crystal  space group  case  method  lattice thermal diffusivity [mm²/s]
CuAu31S16  R-3m  at 300 K  ML-r2SCAN  0.338
K<sub>3</sub>VO<sub>8</sub>B  Cm, No. 8  for T = 300 K  ML-r2SCAN  0.54
GeP2Se6  R3  at 300 K  ML-r2SCAN+rVV10  1.73
GeAs<sub>2</sub>O<sub>4</sub>  P2<sub>1</sub>/c, No. 14  for T = 300 K  ML-r2SCAN  0.76
Ga<sub>2</sub>Cd<sub>2</sub>Te<sub>5</sub>  P-3m1, No. 164  for T = 300 K  ML-r2SCAN+rVV10  1.10
BaMg<sub>2</sub>P<sub>4</sub>O<sub>14</sub>  C2/c, No. 15  for T = 300 K  ML-r2SCAN+U  0.90
MnSb2O4  P42/m  at 300 K  ML-r2SCAN+U  1.14
LiTeO2(PO4)  P21/c  at 300 K  ML-r2SCAN  1.24